# A fitted model's guesses

Formula, Method, Remark, Hole barrier height [eV]
film of IrSn on GaAs(100), ML-r²SCAN with HSE06 band edges, this method failed a lab check, 0.51
film of Hf2Ga3 on GaAs(100), ML-r²SCAN with HSE06 band edges, this method failed a lab check, 0.67
film of LaIr2 on CdS(10-10), ML-r²SCAN with HSE06 band edges, this method failed a lab check, 2.15
film of Au2Ga on α-Ga2O3(0001), ML-r²SCAN with HSE06 band edges, this method failed a lab check, 3.39
film of Ta2Co on GaP(100), ML-r²SCAN with HSE06 band edges, this method failed a lab check, 1.09
Rh2Sn on c-BN(110), ML-r²SCAN with HSE06 band edges, this method failed a lab check, 3.00
film of GdB6 on GaN(0001), ML-r²SCAN with HSE06 band edges, this method failed a lab check; 4f levels left out, 2.76
film of Ag3Sn on Si(111), ML-r²SCAN with HSE06 band edges, this method failed a lab check, 0.41
film of Nb3Ir on GaN(10-10), ML-r²SCAN with HSE06 band edges, this method failed a lab check, 2.33
"film of LaPt5 on Si(111), with As segregated at the interface", ML-r²SCAN with HSE06 band edges, this method failed a lab check, 0.56
FeB4 on H-terminated diamond(001), ML-r²SCAN with HSE06 band edges, this method failed a lab check, 0.35
film of TaAl3 on InAs(100), ML-r²SCAN with HSE06 band edges, this method failed a lab check, 0.73
film of Fe5Si3 on Si(111), ML-r²SCAN with HSE06 band edges, this method failed a lab check, 0.62
film of ZrN on Si(100), ML-r²SCAN with HSE06 band edges, this method failed a lab check, 0.64
Tb on 4H-SiC(0001), ML-r²SCAN with HSE06 band edges, this method failed a lab check; 4f levels left out, 1.96
film of Zr5Te4 on β-Ga2O3(-201), ML-r²SCAN with HSE06 band edges, this method failed a lab check, 4.52
film of GdSi on α-Ga2O3(0001), ML-r²SCAN with HSE06 band edges, this method failed a lab check; 4f levels left out, 4.73
film of ZrAg on AlSb(001), ML-r²SCAN with HSE06 band edges, this method failed a lab check, 0.72
"film of FeCo2Al on Si(100), with B segregated at the interface", ML-r²SCAN with HSE06 band edges, this method failed a lab check, 0.52
film of Lu5Si3 on InAlP2(001), ML-r²SCAN with HSE06 band edges, this method failed a lab check, 1.43
film of VPt2 on ZnS(110), ML-r²SCAN with HSE06 band edges, this method failed a lab check, 1.94
film of ReSi on diamond(100), ML-r²SCAN with HSE06 band edges, this method failed a lab check, 0.91
film of NiSi2 on ZnO(000-1), ML-r²SCAN with HSE06 band edges, this method failed a lab check, 2.60
film of IrSn2 on Ga2AsSb(001), ML-r²SCAN with HSE06 band edges, this method failed a lab check, 0.19
film of VPt3 on GaAs(110), ML-r²SCAN with HSE06 band edges, this method failed a lab check, 0.62
Ni4B3 on 6H-SiC(000-1), ML-r²SCAN with HSE06 band edges, this method failed a lab check, 1.95
Ni3Sn4 on β-Ga2O3(100), ML-r²SCAN with HSE06 band edges, this method failed a lab check, 3.65
film of NiSb on O-terminated diamond(100), ML-r²SCAN with HSE06 band edges, this method failed a lab check, 2.10
film of AuGa on SiGe(100), ML-r²SCAN with HSE06 band edges, this method failed a lab check, 0.19
TiFe2 on Ge(111), ML-r²SCAN with HSE06 band edges, this method failed a lab check, 0.17
film of ScPd2Ga on InAs(100), ML-r²SCAN with HSE06 band edges, this method failed a lab check, 0.81
film of Ta2Ni on diamond(110), ML-r²SCAN with HSE06 band edges, this method failed a lab check, 1.01